Approximate values: calculated results with some random noise added.

With approximate r²SCAN, the partitioning energy (bulk Si minus bulk Si₀.₇₅Ge₀.₂₅) for Li as an interstitial at the interface of Si on Si0.75Ge0.25(001) (1.66×10¹⁴ per cm²) (remark: the alloy is an ordered stand-in) is about 0.01 eV.
Our approximate HSE estimate of the E(impurity in GaAs) − E(impurity in Ge) for an interstitial copper impurity at the film-substrate interface of GaAs on Ge(001) (impurity sheet density 1.55×10¹⁴ cm⁻²) (remark: another sort of site lies lower) is 0.2 eV.
Applied to Fe_Ga or Fe_In at the In₀.₂₅Ga₀.₇₅N/GaN(0001) interface (impurity sheet density 2.85×10¹⁴ cm⁻²) (remark: a nearly equal site gives another shift), approximate HSE gives the impurity transfer energy from bulk GaN to bulk In₀.₂₅Ga₀.₇₅N as -0.1 eV.
Question: For bismuth substituted for germanium or silicon at the interface of Si₀.₇₅Ge₀.₂₅ grown on Si(001) (impurity sheet density 1.69×10¹⁴ cm⁻²) (remark: the alloy is an ordered stand-in), what is the E(impurity in Si₀.₇₅Ge₀.₂₅) − E(impurity in Si) in approximate r²SCAN? Answer: 0.0 eV.
For the impurity transfer energy from bulk GaN to bulk AlN of Cd_Al or Cd_Ga at the AlN/GaN(0001) interface (impurity sheet density 2.85×10¹⁴ cm⁻²), approximate HSE yields about 0.09 eV.
For Ga replacing Ge or Si at the interface between Ge and the Si(111) substrate (impurity sheet density 1.95×10¹⁴ cm⁻²), the partition energy ΔE_part (in Ge relative to in Si) expected from approximate r²SCAN is about -0.6 eV.
Modelling sulfur substituted for germanium or silicon at the interface of Si₀.₅Ge₀.₅ grown on Si(110) (impurity sheet density 1.19×10¹⁴ cm⁻²) (remark: the alloy is an ordered stand-in) with approximate r²SCAN, one finds that the E(impurity in Si₀.₅Ge₀.₅) − E(impurity in Si) is -0.04 eV.
Within approximate HSE, the E(impurity in Si₀.₅Ge₀.₅) − E(impurity in Si) for zinc substituted for germanium or silicon at the interface of Si₀.₅Ge₀.₅ grown on Si(111) (impurity sheet density 1.95×10¹⁴ cm⁻²) (remark: the alloy is an ordered stand-in) comes to -0.68 eV.
The value we adopt for the approximate HSE E(impurity in Si₀.₅Ge₀.₅) − E(impurity in Si) of indium substituted for germanium or silicon at the interface of Si₀.₅Ge₀.₅ grown on Si(110) (impurity sheet density 1.19×10¹⁴ cm⁻²) (remark: the alloy is an ordered stand-in) is about -0.3 eV.
If you need the partitioning energy (bulk Si minus bulk Si₀.₇₅Ge₀.₂₅) for S substituting for Ge or Si at the Si/Si₀.₇₅Ge₀.₂₅(001) interface (impurity sheet density 1.66×10¹⁴ cm⁻²) (remark: the alloy is an ordered stand-in), approximate HSE gives 0.1 eV.
For As in place of Ge or Si at the interface of Si0.75Ge0.25 on Si(001) (1.69×10¹⁴ per cm²) (remark: the alloy is an ordered stand-in), the E(impurity in Si₀.₇₅Ge₀.₂₅) − E(impurity in Si) at the approximate HSE level of theory is about -0.04 eV.
Property: E(impurity in Si₀.₅Ge₀.₅) − E(impurity in Si); system: tellurium substituted for germanium or silicon at the interface of Si₀.₅Ge₀.₅ grown on Si(001) (impurity sheet density 1.69×10¹⁴ cm⁻²) (remark: the alloy is an ordered stand-in); approximate HSE value: about 0.02 eV.
Within the approximate HSE approximation, the partitioning energy (bulk Ge minus bulk Si₀.₂₅Ge₀.₇₅) for O in an interfacial interstitial site of the Ge-on-Si₀.₂₅Ge₀.₇₅(001) heterostructure (impurity sheet density 1.59×10¹⁴ cm⁻²) (remark: the alloy is an ordered stand-in) takes the value about 1.77 eV.
Applied to Fe_Al or Fe_Ga at the Al₀.₅Ga₀.₅As/GaAs(001) interface (impurity sheet density 1.56×10¹⁴ cm⁻²), approximate r²SCAN gives the impurity transfer energy from bulk GaAs to bulk Al₀.₅Ga₀.₅As as 0.1 eV.
Evaluating the impurity transfer energy from bulk GaAs to bulk In₀.₅Ga₀.₅P for Mn_Ga or Mn_In at the In₀.₅Ga₀.₅P/GaAs(001) interface (impurity sheet density 1.56×10¹⁴ cm⁻²) with approximate r²SCAN gives about -0.10 eV.
